Surrogate-model predictions for real and hypothetical materials.

| Compound | Space group | System | Theory | Result |
|---|---|---|---|---|
| tetragonal Mg30CoRhO32 | P4/mmm, No. 123 | - | ML-r2SCAN+U | electron effective mass m* 16 m₀ |
| rhombohedral YScSe2 | R-3m, No. 166 | (0001) slab | ML-r²SCAN | r2SCAN-calculated adsorption energy E_ads for OH -2.7 eV |
| orthorhombic Li2Hf2IrMgGaAg | I212121, No. 24 | - | ML-r²SCAN | formation enthalpy -0.4 eV per atom |
| monoclinic Mg17TaAl11Co2 | Cm, No. 8 | - | ML-r²SCAN | estimated band-gap energy 0.0 eV |